ML-r2SCAN and r2SCAN+rVV10 gives MgAl2TeS3 (space group P1) an electronic polarizability αe of 22.9 Å³ per formula unit.
ML-r2SCAN+rVV10 shifted to the HSE06 gap predicts that K3TaS4 (space group Pnma) has an estimated blueshift of the absorption onset from the bandgap of 0.112 eV.